Surrogate-model predictions for known or invented materials.

We ran ML-DFT (r2SCAN) on In1 Zn1 in Pm-3m and found that its F_vib(100 K) is 3.5 meV/atom.
When PbTeSe3 in R3c is calculated with ML-r2SCAN+rVV10, the F_vib(100 K) is 7.2 meV/atom.
When Ga4 Ge1 S3 in I4/mmm is calculated with ML-DFT (r2SCAN), the F_vib(100 K) is 24.3 meV/atom.
We ran ML-r2SCAN+rVV10 on C13H14MnNO3 in C2 and found that its F_vib(100 K) is 207.0 meV/atom.
When Sb2 Sr1 Zn2 in P-3m1 is calculated with ML-r2SCAN+rVV10, the F_vib(100 K) is 13.3 meV/atom.
When Cu2 Hf1 Mg1 S4 in I-42m is calculated with ML-DFT (r2SCAN), the F_vib(100 K) is 32.7 meV/atom.
When Fe1 Ge1 O4 Zn1 in P4_122 is calculated with ML-DFT (r2SCAN), the F_vib(100 K) is 67.3 meV/atom.
We ran ML-DFT (r2SCAN) on IrMn2S4 in C2/m and found that its F_vib(100 K) is 36.4 meV/atom.
When BePdO2 in P-1 is calculated with ML-DFT (r2SCAN), the F_vib(100 K) is 85.9 meV/atom.
When In2Ga2P2S3 in P-3m1 is calculated with ML-r2SCAN+rVV10, the F_vib(100 K) is 35.5 meV/atom.
We ran ML-r2SCAN+U on majindeite (Mg2Mo3O8) and found that its F_vib(100 K) is 76.0 meV/atom.
We ran ML-DFT (r2SCAN) on BaAg7S7F9 in P1 and found that its F_vib(100 K) is 29.2 meV/atom.